Estimated by a model fitted to DFT

β-Si3N4, missing nitrogen atom beside the nitrogen vacancy
functional: ML-estimated HSE06
remark: shallow levels aren't counted
E(+2/0) − E_VBM: 1.93 eV

rock-salt MgO, hydrogen atom at an interstitial site beside an extra, interstitial carbon atom
functional: surrogate HSE06
binding energy (attraction positive) for C_i(+2) + H_i(+1) → C_i–H_i(+3): -0.26 eV

4H-SiC, nearest-neighbour configuration of a vacancy on the Si sublattice and Ge on the C sublattice
functional: estimated HSE06
binding energy (attraction positive) for Ge_C(+1) + v_Si(0) → Ge_C–v_Si(+1): 3.35 eV

Ga2O3, Ga-site W with an adjacent Ga vacancy in the -2 charge state, β-phase
functional: ML-r2SCAN
hopping barrier for long-range diffusion: 2.94 eV

baddeleyite-type HfO2, Sc on the Hf site beside Li substituting for Hf
functional: ML-predicted HSE06
binding energy at E_F = the conduction band's bottom: -0.53 eV

α-quartz SiO2, interstitial O atom adjacent to the C interstitial
functional: ML-estimated HSE06
Fermi-level-dependent binding energy at the valence band's top: 0.87 eV

cubic BAs (space group F-43m), substitutional Na on the B sublattice paired with a vacancy on the As site
functional: ML-HSE06
fixed-charge binding energy for Na_B(-1) + v_As(0) → Na_B–v_As(-1): 3.39 eV

zinc-blende GaAs (space group F-43m), As on Ga's site next to interstitial vanadium (V, which isn't a vacancy)
functional: ML-predicted HSE06
Eb for neutral pair from neutral constituents (energy released on pairing): 1 eV

InGaZnO4 (space group P2/m), Mn on Ga's site next to P on Ga's site, an ordered alloy
functional: ML-HSE06
binding energy of the pair in charge state 0: 0.21 eV

silicon, N on Si's site next to interstitial K
functional: ML-HSE06
binding energy in the neutral charge state: 1.43 eV

w-AlN, Ni_Al substitution paired with a H_i interstitial
functional: ML-predicted HSE06
energy gain upon Ni_Al(-2) + H_i(-1) → Ni_Al–H_i(-3): -0.59 eV

rutile GeO2, substitutional lanthanum on the germanium sublattice next to a chromium interstitial
functional: ML-estimated HSE06
binding energy for E_F pinned at mid-gap: 1.26 eV

cubic InP (space group F-43m), 1NN complex of La at a site normally held by In with a single Be atom replacing In
functional: ML-estimated HSE06
E_B (neutral): 0.2 eV

wurtzite ZnO, Mo on Zn's site next to a vacancy of O
functional: surrogate HSE06
remark: shallow levels aren't counted
ε(+1/0) − E_V: 2.23 eV

anatase TiO2, Li_Ti-Na_i complex
functional: ML-estimated HSE06
energy lowering upon pairing, Li_Ti(+1) + Na_i(+1) → Li_Ti–Na_i(+2): 0.3 eV

SiGe, ordered as zinc blende (the real alloy is random), Co atom at an interstitial site in the +1 charge state
functional: estimated r2SCAN
diffusion barrier: 0.59 eV

bixbyite In2O3, Co atom at an interstitial site next to a Ni interstitial
functional: estimated HSE06
remark: shallow levels aren't counted
thermodynamic +3/+2 level above the valence band: 1.65 eV

fluorite-type NiSi2, Fe_Ni + V_Ni complex
functional: surrogate r2SCAN
hopping barrier for long-range diffusion: 3.88 eV

alpha-Al2O3 (space group R-3c), one K atom in an interstitial position in the first coordination shell of As occupying one Al site
functional: ML-estimated HSE06
remark: shallow levels aren't counted
ε(-1/-2) above the valence band maximum: 7.48 eV

h-BN, first-neighbour pair formed by an extra Be atom between lattice sites and Fe substituting for B
functional: ML-estimated HSE06
binding energy associated with Fe_B(-1) + Be_i(0) → Fe_B–Be_i(-1): 1.4 eV

cubic ZnSe, interstitial chlorine beside a Sn_Zn substitution
functional: ML-HSE06
complex binding energy, Sn_Zn(+2) + Cl_i(-1) → Sn_Zn–Cl_i(+1): 1.01 eV

hafnon (HfSiO4), interstitial hydrogen atom neighboring an interstitial vanadium atom
functional: surrogate HSE06
remark: shallow levels aren't counted
transition level below conduction band (+2/+1): 3.45 eV

α-GaN, complex of B substituting for Ga and Re at a site normally held by Ga at nearest-neighbour separation
functional: ML-predicted HSE06
remark: shallow levels aren't counted
ε(+2/+1) referenced to the valence band edge: 1.69 eV

bulk 2H-WS2, As substituting for W as a nearest neighbour of the Al_W substitutional defect
functional: ML-HSE06
remark: shallow levels aren't counted
transition level above valence band (-1/-2): 0.54 eV